These notes report only estimates from a machine-learned model of what the named methods would give, not calculations or measurements. Some random noise has been added.

Checked the surrogate HSE06 pair binding energy for the 1NN complex of Fe at a site normally held by Zn with one Li atom in place of a host Zn atom in ZnO (remark: all defects neutral) and got 3.1 eV.
Our surrogate HSE06 estimate of the binding energy (drop in energy from two distant neutral defects to one neutral pair) for Bi at a site normally held by Ce and Sb occupying one O site in adjacent positions in the CeO2 (Fm-3m) lattice is about 2.0 eV.
System: the nearest-neighbour configuration of the vanadium interstitial and the Ag interstitial in bulk 2H-WSe2; functional: surrogate HSE06; binding energy (energy released when two neutral defects form a neutral pair): 0.69 eV.
For the centre in GaP (F-43m) resulting from the capture of the F_i defect by an empty Ga lattice site, the neutral-pair binding energy (positive when the pair is more stable than its separate neutral parts) expected from surrogate HSE06 is 2.8 eV.
Note that the surrogate HSE06 pair stabilization energy (energy saved by combining two neutral defects into a neutral complex) for W on the Sc sublattice immediately neighbouring a single Hf atom replacing Sc in bixbyite Sc2O3 is -0.39 eV.
The table lists the surrogate HSE06 defect-pair binding energy (all species neutral, positive for attraction) for a defect pair in ZnTe (F-43m) with In occupying one Zn site next to substitutional W on the Zn site as 0.3 eV.
Turning to a pair of adjacent defects in ZnS (F-43m) comprising a single Cl atom replacing S and the H-on-S substitution, the surrogate HSE06 binding energy (cost of moving the two defects far apart, all species neutral) amounts to 1.9 eV.
The binding energy obtained with surrogate HSE06 for bixbyite Y2O3 with an interstitial B atom sitting right next to Sn on the Y sublattice (remark: all defects neutral) is 1.41 eV.
For the defect binding energy (pair and separate parts all uncharged, positive means bound) of zinc-blende ZnTe with a single B interstitial sitting right next to a single La atom replacing Zn, surrogate HSE06 yields 1.7 eV.
